Estimated by a model fitted to DFT

At the ML-estimated HSE06 level, a single Ni interstitial with interstitial K as its nearest neighbour in 4H-SiC [P63mc] shows an energy released by the reaction K_i(+1) + Ni_i(0) → K_i–Ni_i(+1) of 0.3 eV.
At the estimated HSE06 level, the Si-on-Hf substitution and interstitial Be on neighbouring sites in polar orthorhombic HfO2 shows a E_B (neutral) of 1.7 eV.